# Values estimated by a neural network for known or invented materials

- Nb (110) bonded to olivine-type BeAl2O4 (101): ML-r²SCAN+rVV10 with HSE06 band edges barrier height ΦBn 3.97 eV
- Rh (001) bonded to ZrO2 (101) (tetragonal zirconia type): ML-r²SCAN+rVV10 with HSE06 band edges barrier height ΦBn 2.27 eV
- Pt(001) on Ta3N5(110) (pseudobrookite structure): ML-r²SCAN+rVV10 with HSE06 band edges barrier height ΦBn 0.84 eV
- Rh (111) bonded to berlinite-type GaPO4 (01−12): ML-r²SCAN+rVV10 with HSE06 band edges barrier height ΦBn 2.70 eV